Estimates from a network trained on simulations for known or invented materials

When rhombohedral Zr$_{4}$Mg$_{2}$Au in R$\bar{3}$m, no. 166 is calculated with ML-r2SCAN, the intraband plasma frequency is 2.96 eV.
When orthorhombic SiRhOs in Cmcm, no. 63 is calculated with ML-r2SCAN, the intraband plasma frequency is 4.88 eV.
When orthorhombic Fe$_{2}$Sn$_{17}$As$_{3}$ in Imma, no. 74 is calculated with ML-r2SCAN, the intraband plasma frequency is 2.17 eV.
We ran ML-r²SCAN, from the Fermi surface on trigonal Ti$_{5}$Nb$_{3}$C$_{4}$ in P3m1, no. 156 and found that its direction-averaged plasma frequency is 2.72 eV.
When LaAl4Ga2 in Cmmm is calculated with ML-r2SCAN, the intraband plasma frequency is 5.64 eV.
We ran ML-r2SCAN on orthorhombic Y$_{3}$Au$_{2}$Zn$_{2}$Si$_{4}$ in Immm, no. 71 and found that its intraband plasma frequency is 3.48 eV.
When monoclinic La$_{3}$Cu$_{4}$In$_{2}$ in C2/m, no. 12 is calculated with ML-r2SCAN, the intraband plasma frequency is 3.11 eV.
We ran ML-r2SCAN on orthorhombic Sr$_{6}$Cu$_{2}$Zn in Immm, no. 71 and found that its intraband plasma frequency is 2.07 eV.
When monoclinic Mg$_{3}$AgAl$_{3}$ in C2/m, no. 12 is calculated with ML-r2SCAN, the intraband plasma frequency is 5.57 eV.
We ran ML-r2SCAN on hexagonal Y$_{8}$Se$_{3}$S$_{4}$ in P$\bar{6}$2m, no. 189 and found that its intraband plasma frequency is 2.58 eV.
We ran ML-r²SCAN+rVV10 on tetragonal La$_{3}$PuTiSb$_{6}$ in I422, no. 97 and found that its intraband plasma frequency is 2.32 eV.
We ran ML-r2SCAN on monoclinic Zr$_{12}$Zn$_{3}$Co$_{10}$Ir$_{5}$ in P2$_{1}$/c, no. 14 and found that its intraband plasma frequency is 1.87 eV.
We ran ML-r2SCAN on Hf2PtGa in Amm2 and found that its intraband plasma frequency is 4.07 eV.
We ran ML-r2SCAN on RuAu2 in I4/mmm and found that its intraband plasma frequency is 5.12 eV.
When monoclinic Hf$_{4}$V$_{12}$SiPdW$_{3}$ in Pm, no. 6 is calculated with ML-r2SCAN, the intraband plasma frequency is 2.23 eV.
When tetragonal Mg$_{14}$AlTl$_{3}$In$_{2}$Cu in P4/mmm, no. 123 is calculated with ML-r2SCAN, the intraband plasma frequency is 5.42 eV.